Calculated results with some random noise added

approximate r2SCAN run on wurtzite BeO, interstitially diffusing Si, q = +4 (remark: In r2SCAN another form that isn't compact lies up to 0.5 eV below the one that the barrier counts from) finished: migration energy (within the (0 0 1) plane) = 2.36 eV
approximate HSE06 run on bixbyite Y2O3, Al in interstitial configuration, q = +3 finished: migration energy (in all three dimensions) = 1.95 eV
approximate r2SCAN run on La2O3 (P-3m1), diffusing P interstitials, q = -1, hexagonal finished: energy barrier for diffusion (excluding formation) (within the (0 0 1) plane) = 1.76 eV
approximate r2SCAN run on zinc-blende ZnSe, Cd on Zn moving with a neighbouring V_Zn carrying total charge -2 finished: energy barrier for diffusion (excluding formation) (in all three dimensions) = 1.23 eV
approximate r2SCAN run on bulk hexagonal BN, interstitially diffusing Ru [+2] finished: energy barrier for diffusion (excluding formation) (within the (0 0 1) plane) = 2.79 eV
approximate r2SCAN run on LaAlO3, interstitial As [+3], rhombohedral (remark: At the highest saddle the closed shell isn't the lowest electronic state) finished: migration energy (in all three dimensions) = 1.38 eV
approximate r2SCAN run on C, interstitial Ru atom carrying total charge 0, diamond-cubic, unpaired electrons: 2 (remark: If the spin changes on the way, to 0 unpaired electrons, the barrier in r2SCAN could be as low as 4.01 eV; If the spin changes on the way, to 0 unpaired electrons, the barrier in HSE06 could be as low as 3.85 eV) finished: kinetic barrier to long-range diffusion (in all three dimensions) = 4.17 eV
approximate r2SCAN run on Cu (Fm-3m), Pt substituting Cu and migrating via a Cu vacancy, fcc finished: migration barrier (in all three dimensions) = 0.84 eV
approximate r2SCAN run on Ge (Fd-3m), +2 state of interstitial Ta atoms, diamond-cubic, unpaired electrons: 3 finished: migration barrier (in all three dimensions) = 2.09 eV
approximate HSE06 run on polar orthorhombic HfO2, interstitial Mg with charge +2 finished: energy barrier for diffusion (excluding formation) (along [0 0 1]) = 2.6 eV
approximate HSE06 run on YOF, 0 state of Pd in interstitial configuration, rhombohedral finished: diffusion barrier (within the (0 0 1) plane) = 1.48 eV
approximate r2SCAN run on AlAs (F-43m), P substituting As and migrating via a As vacancy [-1], zinc-blende finished: rate-limiting migration barrier (in all three dimensions) = 2.52 eV
approximate r2SCAN run on MgO, Be interstitial [+2], rock-salt finished: migration barrier (in all three dimensions) = 2.51 eV
approximate r2SCAN run on zircon, ZrSiO4, H in interstitial configuration in the -1 charge state finished: migration barrier (in all three dimensions) = 0.31 eV
approximate HSE06 run on MoS2, diffusing Pt interstitials in charge state 0, bulk 2H (remark: r2SCAN's barrier changed by -0.10 eV from the smaller supercell to the larger, so it may not be converged in the cell's size) finished: activation energy for migration (within the (0 0 1) plane) = 0.47 eV
approximate r2SCAN run on α-Al2O3, Si interstitial carrying total charge 0 finished: energy barrier for diffusion (excluding formation) (within the (0 0 1) plane) = 2.83 eV